Learned estimates of DFT results for real and hypothetical materials (not first-principles results).

Task: estimate the ML-r²SCAN result for CoCa4S8 in No. 25.
Answer: highest plasma frequency 1.73 eV

Q: What does ML-r²SCAN give for RhBa2Si2 in No. 12?
A: The rms Fermi velocity is 3.50 ×10⁵ m/s.

Task: estimate the ML-r²SCANh, of the electrons alone, at long wavelengths result for Ag7CdBe7ScP32 in No. 15.
Answer: birefringence 0.077

Q: What does ML-HSE06 give for CdO3 in No. 44?
A: The birefringence is 0.175.

Q: What does ML-r²SCAN+rVV10 give for BiLa4As2Si in No. 10?
A: The elastic constant (C13) is 48 GPa.

Task: estimate the ML-r²SCAN result for Cu4Al2La3Ca in No. 6.
Answer: wavelength (dip in reflectance) 502 nm

Q: What does ML-r²SCAN give for Zr8Ru3Au in C222?
A: The formation energy with spin-orbit coupling is -0.39 eV/atom.

Task: estimate the ML-r²SCAN result for V4ZnGaN2 in P-6m2.
Answer: hydrostatic bulk modulus 167 GPa

Q: What does ML-r²SCAN + spin-orbit coupling give for ZrAgCsSe3 in No. 11?
A: The conduction spin splitting coefficient α is 0.0000 eV Å.

Task: estimate the ML-r²SCAN result for Ga5Pd6Co in No. 65.
Answer: spin polarisation at Fermi level -5 %

Q: What does ML-r²SCAN+rVV10 shifted to the HSE06 gap give for C13H11Br2PO4 in No. 2?
A: The efficiency of an ideal solar cell 0.5 μm thick by direct absorption is 0.0 %.

Task: estimate the ML-HSE06 result for a (001)-oriented Bi2YLi3S6 surface in No. 12 (from the bulk band edges).
Answer: electron affinity 2.58 eV